Surrogate-model predictions

surrogate r²SCAN+rVV10 predicts that hexagonal Hf(0001)/trigonal Ta2C(01-11) has a W_sep of 4.67 J/m^2.
surrogate r²SCAN+rVV10 predicts that P63/mmc Ti2AlC(0001) on R-3m RbHoS2(11-20) (remark: this method failed a lab check: work of separation) has a W_sep of 1.75 J/m^2.
surrogate r²SCAN+rVV10 predicts that cubic Ag(111)/orthorhombic YF3(010) (remark: this method failed a lab check: work of separation) has a W_sep of 0.38 J/m^2.
surrogate r²SCAN+rVV10 predicts that rhombohedral Sb(0001)/rhombohedral LaAlO3(01-12) (remark: this method failed a lab check: work of separation) has a W_sep of 0.65 J/m^2.
surrogate r²SCAN+rVV10 predicts that monoclinic NbSb2(10-1)/cubic Nb3Ge(100) has a W_sep of 2.57 J/m^2.
surrogate r²SCAN+rVV10 gives orthorhombic Y3TaO7(010)/cubic C(100) a W_sep of 2.5 J/m^2.
surrogate r²SCAN+rVV10 predicts that Pm-3m RuAl(110) on P42/mnm CrO2(110) has a W_sep of 2.35 J/m^2.
surrogate r²SCAN+rVV10 predicts that rhombohedral Zr3O(0001)/trigonal SrMg2N2(0001) (remark: this method failed a lab check: work of separation) has a W_sep of 1.69 J/m^2.
surrogate r²SCAN+rVV10 predicts that cubic Mg2Ge(110)/cubic ZrO2(110) has a W_sep of 1.68 J/m^2.
surrogate r²SCAN+rVV10 predicts that hexagonal PdTe(10-11)/orthorhombic PtSi(100) has a W_sep of 1.86 J/m^2.
surrogate r²SCAN+rVV10 gives trigonal Ta2C(01-11)/hexagonal Ho(10-11) a W_sep of 3.09 J/m^2.
surrogate r²SCAN+rVV10 gives hexagonal Ti5Si3(10-10)/cubic ZrB12(110) a W_sep of 5.17 J/m^2.